Learned estimates of DFT results for possibly hypothetical materials

| compound | space group | system | method | remark | result |
|---|---|---|---|---|---|
| Ce4HfO10 (cerium hafnium oxide) | No. 58 | - | ML-r2SCAN+SOC | - | spin-orbit-induced spin splitting in the valence band 0.00 meV |
| Mg-Ni-Rh compound Mg4NiRh5 | No. 123 | - | ML-r²SCAN | - | ε2 at 0.75 eV excluding the intraband (Drude) term 43.7 |
| Ba4Co4As8RuPt3 | No. 119 | - | ML-r²SCAN | - | elastic modulus c33 112 GPa |
| Cd4TeSe3 | No. 160 | - | ML-r2SCAN+rVV10 and r2SCAN | - | largest squared electromechanical coupling coefficient for thickness vibration 0.58 % |
| CaUO4 (calcium uranium oxide) | No. 65 | - | ML-r²SCAN | - | Debye temperature θD from the average phonon frequency 620 K |
| Zn2TeS | C2/c | - | ML-r2SCAN+SOC | - | r2SCAN Eg w/ SOC 1.56 eV |
| BiAsO4 | P21/c | Mn on Bi's site | ML-r2SCAN with HSE06 band edges | further charges may be stable | transition level ε(0/-) measured down from the CBM 2.91 eV |
| Nb3Mn3ZnSi2 (niobium manganese zinc silicide) | No. 174 | - | ML-r²SCAN | - | μ_0M_s 0.627 T |